# A fitted model's guesses (not calculations)

[ML-r2SCAN+rVV10] Ti-terminated orthorhombic perovskite-structured calcium titanate (010)/lead(001) interface (remark: this method failed a lab check): ideal work of separation = 0.5 J/m^2
[ML-r2SCAN+rVV10] hafnium oxide (001) (baddeleyite type)/titanium nitride (001) interface (remark: this method failed a lab check): ideal work of separation = 1.4 J/m^2
[ML-r2SCAN+rVV10] alumina(0001) (corundum type)/rhodium(111) interface (remark: this method failed a lab check): ideal work of separation = 1.3 J/m^2
[ML-r2SCAN+rVV10] MnP-structured nickel germanide (011)/zinc(0001) interface (remark: this method failed a lab check): ideal work of separation = 1.5 J/m^2
[ML-r2SCAN+rVV10] anti-CdI2-structured diniobium carbide (0001)/osmium(0001) interface (remark: this method failed a lab check): ideal work of separation = 6.2 J/m^2
[ML-r2SCAN+rVV10] MnP-structured platinum silicide (210)/thallium(0001) interface (remark: this method failed a lab check): ideal work of separation = 1.4 J/m^2
[ML-r2SCAN+rVV10] thortveitite-structured scandium disilicate (110)/nickel monoaluminide (110) interface (remark: this method failed a lab check): ideal work of separation = 0.7 J/m^2
[ML-r2SCAN+rVV10] tantalum nitride (110) (rock salt type)/cadmium(0001) interface (remark: this method failed a lab check): ideal work of separation = 2.1 J/m^2
[ML-r2SCAN+rVV10] tugarinovite-structured molybdenum dioxide (010)/scandium trialuminide (111) interface (remark: this method failed a lab check): ideal work of separation = 2.6 J/m^2
[ML-r2SCAN+rVV10] rock salt-structured niobium carbide (110)/titanium aluminide (101) interface (remark: this method failed a lab check): ideal work of separation = 4.4 J/m^2
[ML-r2SCAN+rVV10] Ta-terminated tantalum nitride (0001) (ε-TaN type)/niobium(110) interface (remark: this method failed a lab check): ideal work of separation = 5.5 J/m^2
[ML-r2SCAN+rVV10] berlinite-structured gallium phosphate (01−12)/titanium nitride (001) interface (remark: this method failed a lab check): ideal work of separation = 1.2 J/m^2
[ML-r2SCAN+rVV10] zircon-structured hafnium silicate (100)/yttrium(0001) interface (remark: this method failed a lab check): ideal work of separation = 1.6 J/m^2
[ML-r2SCAN+rVV10] CrB-structured niobium monoboride (010)/lanthanum(111) interface (remark: this method failed a lab check): ideal work of separation = 3.0 J/m^2
[ML-r2SCAN+rVV10] spinel-structured magnesium gallate (001)/bismuth(0001) interface (remark: this method failed a lab check): ideal work of separation = 0.4 J/m^2
[ML-r2SCAN+rVV10] Cu3Au(111) on MgB2(10−11) (aluminium diboride structure) (remark: this method failed a lab check): ideal work of separation = 2.7 J/m^2
[ML-r2SCAN+rVV10] Ru(0001) on B-ended Mo2B(001) (CuAl2 structure) (remark: this method failed a lab check): ideal work of separation = 5.2 J/m^2
[ML-r2SCAN+rVV10] Au(111) on Nb2O5(110) (B-type pentoxide structure) (remark: this method failed a lab check): ideal work of separation = 0.7 J/m^2
[ML-r2SCAN+rVV10] N-terminated ε-Fe2N-structured ditantalum nitride (0001)/lanthanum(111) interface (remark: this method failed a lab check): ideal work of separation = 3.2 J/m^2
[ML-r2SCAN+rVV10] rock salt-structured calcium oxide (110)/rhenium(0001) interface (remark: this method failed a lab check): ideal work of separation = 1.7 J/m^2
[ML-r2SCAN+rVV10] rock salt-structured vanadium nitride (001)/zirconium(0001) interface (remark: this method failed a lab check): ideal work of separation = 3.2 J/m^2
[ML-r2SCAN+rVV10] Ir(001) on Si-ended Mo3Si(110) (A15 structure) (remark: this method failed a lab check): ideal work of separation = 5.2 J/m^2
[ML-r2SCAN+rVV10] Ti-terminated 211 MAX-structured Ti2GaC(0001)/magnesium(0001) interface (remark: this method failed a lab check): ideal work of separation = 2.7 J/m^2
[ML-r2SCAN+rVV10] Cu(111) on LaGaO3(010) (orthorhombic perovskite structure) (remark: this method failed a lab check): ideal work of separation = 1.9 J/m^2